ML-r²SCAN gives trigonal Ti4Cr8Ga9CuAu2 (P3m1, No. 156) an imaginary dielectric function ε2 (interband only) at 3 eV of 18.1.
ML-r²SCAN predicts that orthorhombic LaYZr6Ni9Sb3 (Cmmm, No. 65) has a DOS at EF with SOC of 0.632 per eV per atom.